{"formula": "NbCuP2", "sg": "P63/mmc", "xc": "ML-DFT (r2SCAN)", "reflectivity (550 nm) [%]": 48.3}
{"formula": "GeTe (germanium(II) telluride)", "sg": "#129", "case": "(100) facet, from the bulk band edges", "xc": "ML-r²SCAN+rVV10", "electron affinity χ [eV]": 4.02}
{"formula": "BaGa2Se6", "sg": "Cmce", "xc": "ML-r²SCAN+rVV10", "density-of-states mass md* for holes [m0]": 1.26}
{"formula": "Sn₂AuAl", "sg": "#123", "xc": "ML-DFT (r2SCAN)", "spectral width of the indefinite-permittivity range [eV]": 0.000}
{"formula": "Sr₂NiIn₂Sn₄", "sg": "#139", "xc": "ML-DFT (r2SCAN)", "unscreened plasma energy (minimum over polarisation directions) [eV]": 4.18}
{"formula": "SiPN3", "sg": "P21", "case": "at 300 K", "xc": "ML-DFT (r2SCAN)", "phononic thermal diffusivity [mm²/s]": 50}
{"formula": "Ho2Mg3AlSn2Pd2", "sg": "Cmcm", "xc": "ML-DFT (r2SCAN)", "energy of the lowest-lying plasmon [eV]": 13.4}
{"formula": "ZrNi₅Ga₂", "sg": "#139", "xc": "ML-DFT (r2SCAN)", "second-order elastic constant C44 [GPa]": 107.5}
{"formula": "RaSrTe₂", "sg": "#8", "xc": "ML-r²SCAN+rVV10", "cohesive energy of the solid [eV atom⁻¹]": 4.13}
{"formula": "NaHf3Be24H6IrPt7", "sg": "P-43m", "xc": "ML-DFT (r2SCAN)", "cohesive energy of the solid [eV atom⁻¹]": 4.59}
{"formula": "GeC (germanium carbide)", "sg": "#216", "case": "(110) facet", "xc": "ML-DFT (r2SCAN)", "estimated surface bandgap Eg [eV]": 0.54}
{"formula": "Tl2NiSiS4", "sg": "P3m1", "case": "at 300 K", "xc": "ML-DFT (r2SCAN)", "median vg (heat carriers) [km s⁻¹]": 1.59}
{"formula": "Ba₃Zn₄Ca", "sg": "#71", "xc": "ML-DFT (r2SCAN)", "largest intraband plasma frequency [eV]": 3.54}
{"formula": "CrB-structured TaB(101)–Na(110) interface", "xc": "ML-r²SCAN+rVV10", "remark": "this method failed a lab check", "adhesion energy Wad (capped at twice the metal's surface energy) [J/m2]": 0.53}
{"formula": "Co₂NbSn", "sg": "#139", "xc": "ML-DFT (r2SCAN)", "shear-wave speed cs [km s⁻¹]": 2.84}
{"formula": "Sr₂Y₃Ru₂", "sg": "#2", "xc": "ML-DFT (PBEsol)", "magnetic moment per atom [μB/atom]": 0.001}